Estimated by a model fitted to DFT

formula  functional  remark  work of separation [J/m²]
Fd-3m PrPt2(110) on Ia-3 La2O3(110)  ML-estimated r2SCAN+rVV10  this method failed a lab check: work of separation  1.71
Ag2GeO3 (010) covered by SrSb2O6 (11-20)  ML-estimated r2SCAN+rVV10  -  1.45
TaSe3 (10-1) covered by Y2C (0001)  ML-estimated r2SCAN+rVV10  -  2.43
RbI (100) covered by Po (100)  ML-estimated r2SCAN+rVV10  this method failed a lab check: work of separation  0.31
PbI2 (0001) [4H polytype] covered by Ta2C (0001)  ML-estimated r2SCAN+rVV10  this method failed a lab check: work of separation  0.77
Im-3m Fe(110) on Pn-3m SiC2N4(110)  ML-estimated r2SCAN+rVV10  this method failed a lab check: work of separation  0.74
CuPN2 (100) covered by CaCd2P2 (0001)  ML-estimated r2SCAN+rVV10  -  1.85
SmRh (110) covered by RhTe (10-10)  ML-estimated r2SCAN+rVV10  -  1.97
Zr (0001)/MnP-structured IrSi (011) stack  ML-estimated r2SCAN+rVV10  this method has passed no lab check, and failed one on pairs that react  4.42
InTe (100) covered by ScNi2 (100)  ML-estimated r2SCAN+rVV10  -  2.05
AgCd2GaS4 (100) covered by hexagonal CdS (11-20)  ML-estimated r2SCAN+rVV10  -  1.15
Cr3Si (111) covered by NbIr (101)  ML-estimated r2SCAN+rVV10  -  4.73